A fitted model's guesses (not first-principles results)

According to ML-r2SCANh, trigonal Pb3Mn3WO6(PO4)2 (space group P321) (remark: without LO-TO splitting) has an ω_max(Γ) of 1084 1/cm. According to ML-DFT (r2SCAN), AgCr5S8 (space group Cm) has an enthalpy of formation of -0.95 eV atom⁻¹. According to ML-DFT (r2SCAN), a neutral missing boron atom (VB) in cubic ZrB12 (space group Fm-3m) (under boron-rich conditions) has an E_form of 2.82 eV. At the ML-r2SCAN+rVV10 with HSE06 band edges level, the Mg (10-10)–1L-SnS2 interface (remark: this method failed a lab check) shows a Schottky barrier to the conduction band of 0.41 eV. At the ML-r2SCAN+U level, triclinic MgIn6WO12 (space group P-1) shows an effective mass of electrons of 0.267 m0. At the ML-r2SCAN with HSE06 band edges level, the NbH2/CdSe (10-10) interface (remark: this method failed a lab check) shows a Schottky barrier to the conduction band of -0.14 eV. At the ML-DFT (r2SCAN) level, tetragonal Tm4As3S3 (space group P4mm) shows an enthalpy of formation of -1.86 eV atom⁻¹. At the ML-DFT (r2SCAN) level, NbCd5InSn2 (space group P-31m) shows a plasma frequency ωp of 4.13 eV. According to ML-r2SCAN+rVV10 with HSE06 band edges, the KLaO2 (10-14) (R-3m)/BaTiO3 (100) (P4mm) interface, fit 3 has a valence band offset Ev(KLaO2) − Ev(BaTiO3) of -0.30 eV. At the ML-r2SCAN+rVV10 with HSE06 band edges level, antisite yttrium on the strontium sublattice (YSr) in orthorhombic SrYScTe4 (space group Pnma) (at the defect's most favorable μ limit) (remark: further charges may be stable) shows a formation energy with the Fermi level at midgap of -0.11 eV. According to ML-r2SCAN+rVV10, a-Ga21Sn10.7W3.9O64.5 (remark: a learned potential made the glass) has a mass per unit volume of 5.93 g cm⁻³. According to ML-RPBE, a (0001)-oriented trigonal Si15BC16 surface (space group P3m1) has a RPBE-calculated nitrogen adsorption energy ΔE_N* of -0.25 eV.